Estimates for ideal, clean interfaces

ML-predicted r²SCAN+rVV10 predicts that tetragonal NbP(103) on top of tetragonal NiF₂(110) (remark: this method failed a lab check: work of separation) has a work of separation of 0.68 J/m².
ML-predicted r²SCAN+rVV10 gives cubic Sc₃InN(110) on top of cubic La₂Hf₂O₇(110) (remark: this method failed a lab check: work of separation) a work of separation of 1.49 J/m².
ML-predicted r²SCAN+rVV10 gives fcc Al(111) on top of cubic LaSn₃(110) a work of separation of 1.28 J/m².
ML-predicted r²SCAN+rVV10 predicts that tetragonal Zr₃Ge(100) on top of cubic ZnS(100) (remark: this method failed a lab check: work of separation) has a work of separation of 2.36 J/m².
ML-predicted r²SCAN+rVV10 predicts that Fm-3m Cu(110) on Fm-3m LaMg3(110) has a work of separation of 2.45 J/m².
ML-predicted r²SCAN+rVV10 predicts that fcc Pd(111) on top of monoclinic As₂Te₃(201) (remark: this method failed a lab check: work of separation) has a work of separation of 1.98 J/m².
ML-predicted r²SCAN+rVV10 predicts that Fm-3m TbAs(100) on Fm-3m RbF(100) (remark: this method failed a lab check: work of separation) has a work of separation of 0.57 J/m².
ML-predicted r²SCAN+rVV10 predicts that hexagonal Hf₂S(0001) on top of α-Pt₂Si(100) has a work of separation of 4.47 J/m².